Estimated by a model fitted to DFT

1. Pnma IrSi(010) on Fm-3m TaC(100): ML-r2SCAN+rVV10 work of separation 2.48 J m-2
2. Ce (111)/YAlO3 (010) (orthorhombic perovskite type) stack: ML-r2SCAN+rVV10 (remark: this method failed a lab check: a work of adhesion's change between two substrates) work of separation 2.99 J m-2
3. R3m InSe(0001) on R-3 CrI3(0001): ML-r2SCAN+rVV10 work of separation 0.26 J m-2
4. body-centered cubic Na (100)/orthorhombic TcP3 (100): ML-r2SCAN+rVV10 (remark: this method failed a lab check: work of separation) work of separation 1.12 J m-2